# Values estimated by a neural network for known or invented materials (not simulated directly)

When W12O32N (Amm2) is calculated with ML-DFT (r2SCAN), the plasma frequency is 2.66 eV. When single-layer PtSe<sub>2</sub> supported on Fe(100) is calculated with ML-r²SCAN+rVV10 with HSE06 band edges (remark: this method failed a lab check), the electron barrier is 1.17 eV. We ran an ML model of a dielectric-dependent hybrid+SOC on β-Al1.5In0.25Ga0.25O3/β-Al0.25In0.25Ga1.5O3 on β-Al1.25In0.25Ga0.5O3(001) (remark: this method failed a lab check) and found that its hole barrier from the first layer into the second is -0.32 eV. When Bi(01-12) deposited on CuNbO<sub>3</sub>(110) is calculated with ML-r²SCAN+rVV10 with HSE06 band edges (remark: this method failed a lab check), the electron barrier is 0.26 eV. We ran ML-hybrid DFT (HSE06) on ThBPO3N2 (P21/c) and found that its estimated band gap is 5.20 eV. When the (001) surface of Pm2Zr3Co4B24Pd5 (Cm) is calculated with an ML model of the study of adsorption in HSE06+D4 (starting from r²SCAN's structures), the adsorption energy of Cl by HSE06+D4 is -1.44 eV. When SrCl<sub>2</sub>(110) on top of NdS(100), lattice match 2 is calculated with ML-r²SCAN+rVV10 (remark: this method failed a lab check), the work of separation is 0.60 J/m². We ran an ML model of the study of a defect (r²SCAN, against HSE06's band edges) on the bromine interstitial in trigonal Li<sub>2</sub>SnPbO<sub>3</sub> (P3m1) (remark: further charges may be stable) and found that its defect's formation energy in mid-gap, under the growth that favours it is 2.84 eV. When PdSb<sub>2</sub>(100) deposited on SnO<sub>2</sub>(110) is calculated with ML-r²SCAN+rVV10 with HSE06 band edges (remark: this method failed a lab check), the electron barrier is -0.18 eV. When glassy Ta-Si-Al-Zn-O (cation ratio Ta:Si:Al:Zn = 35:32:24:9) is calculated with ML-r²SCAN+rVV10 (remark: a learned potential made the glass), the formation energy is -2.94 eV/atom. We ran ML-r²SCAN with HSE06 band edges on substitutional niobium on the zirconium site in rhombohedral Hf<sub>5</sub>Zr<sub>2</sub>Sb<sub>8</sub>Pt<sub>4</sub>Rh<sub>4</sub> (R3m) (in the growth regime where the defect forms most readily) (remark: further charges may be stable) and found that its formation energy with Fermi level in mid gap is 0.77 eV. When trigonal Si<sub>3</sub>N<sub>4</sub>(10-10) on top of MgI<sub>2</sub>(0001) is calculated with ML-r²SCAN+rVV10 (remark: this method failed a lab check), the work of separation is 0.37 J/m².